Estimated by a model fitted to DFT

crystal & symmetry & case & functional & remark & result \\
\hline
zinc-blende GaAs & F-43m & Cl on As's site next to O on As's site & estimated HSE06 & shallow levels aren't counted & trap level E$_t$ − E$_v$ (1+/0) 1.27 eV \\
α-quartz SiO2 & P3221 & C on Si's site next to Cd on Si's site & estimated HSE06 & shallow levels aren't counted & trap level E$_t$ − E$_v$ (0/1-) 1.98 eV \\